Values estimated by a neural network (not calculations).

Calculations on vanadium titanium sulfide (VTi4S10) (R3m) with ML-r²SCAN+rVV10 yield a largest phonon DOS gap of 4 1/cm.

Calculations on CdBr2 (Pbca) (at 300 K) with ML-r2SCAN meta-GGA yield a lattice thermal conductivity κ_l in the c direction of 0.56 W m⁻¹ K⁻¹.

With ML-r²SCAN+rVV10, we obtain for Sr11H15NO (P-1) an effective hole mass for density of states calculations of 6.0 m_e.

With ML-r²SCAN+rVV10, we obtain for C15H9ClO2 (P-1) an estimated E_g (direct) of 2.57 eV.

With ML-r2SCAN meta-GGA, we obtain for the Sr-In-Co-Ru compound Sr6In8Co7Ru7 (C2/m) a density of states at the Fermi level of 0.493 per eV per atom.

Calculations on platinum iridium bromide (PtIrBr7) (Fddd) with ML-r²SCAN+rVV10 yield a ΔE to next CB (same spin) of 0.02 eV.

With ML-r2SCAN meta-GGA, we obtain for CaPt2Ga (Cmcm) a 633 nm reflectance of 57.0 %.

Calculations on silver antimonide (Ag13Sb2) (P-1) with ML-r2SCAN meta-GGA yield an atomisation energy per atom including spin-orbit effects of 2.81 eV/atom.

Calculations on strontium magnesium germanide (SrMgGe) (Pnma) with ML-r2SCAN meta-GGA yield a highest plasma frequency ω_p in any direction of 0.63 eV.

With ML-r2SCAN meta-GGA, we obtain for the Th-W-Au compound Th3WAu2 (Immm) an imaginary part of the interband dielectric function at 3 eV of 12.6.

Calculations on CaMgTi2Ge2Pd2 (Pm) with ML-r2SCAN meta-GGA yield an elastic modulus c44 of 48.2 GPa.

With ML-r2SCAN meta-GGA, we obtain for the Sc-Pt-Cu-In compound Sc3Pt2CuIn3 (C2/m) a universal anisotropy of 0.58.